Cu3RuO5 in P2_1 was studied in ML-r2SCAN, where its estimated bandgap equals 0.0 eV. Within ML-r2SCAN+rVV10, P213 CoSi(100) on P63/mmc MoTe2(0001), fit 2 (remark: this method failed a lab check) is found to have a work of separation per unit area of 0.9 J/m2. MgNiIn14 in Amm2 was studied in ML-r2SCAN, where its incompressibility equals 46 GPa. a (201)-oriented FeTi2SbO8 surface in C2/m was studied in ML-r2SCAN+U, where its surface energy equals 1.0 J/m2. Ca5Ga2P6 in Pbam was studied in an ML model of an optimally tuned hybrid with spin-orbit coupling, where its estimated bandgap equals 1.1 eV. Hf and Ta on each other's sites in Hf2TaO5N in P21/c (charge: 0) was studied in ML-r2SCAN, where its total energy change on exchanging the positions of two nearby atoms equals 0.5 eV. a-Ge0.21As0.32Te0.47 was studied in ML-r2SCAN+rVV10 (remark: a learned potential made the glass), where its density ρ equals 5.2 g/cm³. I-42d AgInS2(110) on Fd-3m Si(100), fit 2 was studied in ML-r2SCAN+rVV10 with HSE06 band edges, where its hole barrier from AgInS2 into Si equals -0.8 eV. Within ML-PBEsol, KNaAl2O4 in C2/c is found to have an incompressibility of 76 GPa. Fe8SiAs3Rh12 in F-43m was studied in ML-r2SCAN, where its shear modulus equals 66 GPa. The neutral gallium vacancy in GaSi2 in Cmmm (Ga-rich growth conditions) was studied in ML-r2SCAN, where its formation energy E_f equals 1.4 eV. a (001)-oriented Mo4C5 surface in I4/m was studied in an ML model of the study of adsorption in HSE06 (starting from r2SCAN's structures), where its hydrogen adsorption energy calculated with the HSE06 hybrid functional equals -0.4 eV. the TaPd3/Ga2AsP(110) interface was studied in ML-r2SCAN, where its γ_int equals 0.7 J/m2. Within ML-r2SCAN, Y2Ag2SnAs in P3m1 is found to have an incompressibility of 79 GPa. RbMnScSe3 in Cmcm was studied in ML-r2SCAN, where its ε∞ (r2SCAN) equals 5.6. amorphous W0.58Co0.32Ta0.1 alloy was studied in ML-r2SCAN (remark: a learned potential made the glass), where its E_form equals 0.3 eV per atom. Within ML-r2SCAN, Zn2MoO4(SeO3) in P2_1 (temperature: 300) is found to have a direction-averaged phonon thermal conductivity of the isotopically pure crystal at 300 K from the Boltzmann transport equation with r2SCAN of 1.1 W/m-K. Sc2ZnTiO6 in P2_1/c was studied in ML-PBEsol, where its estimated bandgap equals 2.9 eV. Within ML-r2SCAN+rVV10, Pb(001) in contact with Li2O(111) (remark: this method failed a lab check) is found to have an interface separation energy of 0.3 J/m2. the Ba0.5Ca0.5TiO3/KTaO3 heterojunction on a (001) KTaO3 substrate was studied in an ML model of a dielectric-dependent hybrid + spin-orbit coupling (remark: this method failed a lab check), where its electron barrier from Ba0.5Ca0.5TiO3 into KTaO3 equals 0.1 eV. Within ML-r2SCAN+rVV10, amorphous aluminum zirconium lanthanum potassium oxynitride (Zr/(Al+Zr+La+K) = 0.19, La/(Al+Zr+La+K) = 0.07, K/(Al+Zr+La+K) = 0.03, N/(N+O) = 0.22) (remark: a learned potential made the glass) is found to have an E_form of -2.9 eV per atom. Within ML-r2SCAN with HSE06 band edges, a hydrogen interstitial defect in NASICON-type SrZr4(PO4)6 (growth conditions giving the lowest defect formation energy) (remark: further charges may be stable) is found to have an E_form (EF at midgap) of 0.9 eV. Within ML-r2SCAN with HSE06 band edges, the PtTe/6H-SiC(0001) interface (remark: this method failed a lab check) is found to have an n-type SBH of 1.0 eV. Fr2NaScCl6 in Fm-3m was studied in ML-r2SCAN+rVV10, where its valence-band hole effective mass equals 2.4 m_0. Hg7Cu8OsSe8S8 in P1 was studied in ML-HSE06, where its estimated bandgap equals 0.0 eV. Gd2O3(110) grown on Ba3As14(010) was studied in ML-r2SCAN+rVV10 with HSE06 band edges (remark: 4f levels left out), where its hole barrier from Gd2O3 into Ba3As14 equals -2.1 eV. Within an ML model of a dielectric-dependent hybrid + spin-orbit coupling, the PbZrO3/Sr0.5Pb0.5TiO3 heterojunction on a (001) GdScO3 substrate (remark: this method failed a lab check) is found to have a hole barrier from PbZrO3 into Sr0.5Pb0.5TiO3 of -0.1 eV. Within ML-r2SCAN+rVV10 with HSE06 band edges, 1L-antimonene/Os(10-10) (remark: this method failed a lab check) is found to have an n-type SBH of 1.0 eV. Within ML-HSE06, Mg31HgSe31 in P4mm is found to have an estimated bandgap of 2.3 eV. amorphous Si60Se40 oxide was studied in ML-r2SCAN with HSE06's shift (remark: a learned potential made the glass; this method failed a lab check), where its estimated Tauc-plot optical bandgap equals 5.0 eV. Within ML-r2SCAN+rVV10, bilayer SiCl2S2 (remark: this method failed a lab check) is found to have a separation energy per unit area of 0.17 J/m2. The neutral hafnium vacancy in Sc3HfPt4 in Pmmm (Hf-rich growth conditions) was studied in ML-r2SCAN, where its formation energy E_f equals 1.9 eV.